Estimates for ideal, clean interfaces

crystal, method, remark, work of separation W_sep [J m-2]
Mo2B(001)/SrMoO4(001), ML-estimated r2SCAN+rVV10, this method failed a lab check: work of separation, 1.75
Pnma PbBr2(001) on Pnma InSbS3(001), ML-estimated r2SCAN+rVV10, -, 0.23
ThN(100)/Sr2GeSe4(100), ML-estimated r2SCAN+rVV10, this method failed a lab check: work of separation, 1.36
AlB2(10-11)/Y2BiO2(001), ML-estimated r2SCAN+rVV10, -, 2.26
I4/mmm Hf3Te2(001) on Pnma Ni3B(011), ML-estimated r2SCAN+rVV10, -, 1.43
Ti5Si3(10-10)/MgSc2S4(110), ML-estimated r2SCAN+rVV10, this method failed a lab check: work of separation, 2.31
Ti6O(0001)/LaMg2(100), ML-estimated r2SCAN+rVV10, -, 2.6
NbC(100)/Ni(111), ML-estimated r2SCAN+rVV10, -, 3.06
Pbcn FeAl3Si2(001) on Cmcm HfGe2(010), ML-estimated r2SCAN+rVV10, -, 2.64
VB(010)/Nb2C(201), ML-estimated r2SCAN+rVV10, -, 5.78
Pm-3m CuAu3(111) on Pm-3m ThRh3(100), ML-estimated r2SCAN+rVV10, -, 3.07
Pm-3m NbO(100) on P-6m2 LiPd(10-10), ML-estimated r2SCAN+rVV10, -, 3.39
P6/mmm ThNi2(10-10) on I4/mcm Cr5B3(101), ML-estimated r2SCAN+rVV10, -, 4.95
NiSb2(010)/NbRh3(100), ML-estimated r2SCAN+rVV10, -, 3.01
P4/mbm Ta3B2(100) on P63/mmc MnSb(10-11), ML-estimated r2SCAN+rVV10, -, 3.37
SrNbO3(010)/CaSe(100), ML-estimated r2SCAN+rVV10, this method failed a lab check: work of separation, 1.48
Ta2Te3(20-1)/PdSi(101), ML-estimated r2SCAN+rVV10, -, 0.83
CuPd(110) coating on tungsten carbide-structured TaN(10−10), ML-estimated r2SCAN+rVV10, "this method has passed no lab check, and failed one on pairs that react", 2.13
P63/mcm Mn5Ge3(10-10) on Pm-3n Cr3Si(110), ML-estimated r2SCAN+rVV10, -, 4.32
Al(111)/PbS(110), ML-estimated r2SCAN+rVV10, this method failed a lab check: work of separation, 0.88
P-43m Cu3NbSe4(110) on Fm-3m Li2Te(110), ML-estimated r2SCAN+rVV10, -, 0.63
CuAl2(110)/NbIr(101), ML-estimated r2SCAN+rVV10, -, 3.97
P63/mmc Nd(0001) on Fd-3m YPt2(111), ML-estimated r2SCAN+rVV10, -, 3.14
Nb5Te4(100)/Ti3Se4(10-10), ML-estimated r2SCAN+rVV10, -, 1.22